Estimates, from a fitted model

ML-estimated high-frequency dielectric constant:
N1.5F0.5 = 2.39
silver copper fluoride AgCuF3 = 3.01
Sr5P2O2 = 5.7
Rb5TeBr9 = 3.16
cesium potassium iron chloride Cs3K3Fe2Cl12 = 2.90
manganese platinum iodide MnPtI6 = 7.4
K2Ho3As3O13 = 3.02
strontium tungsten oxide Sr4WO7 (F-43m) = 3.82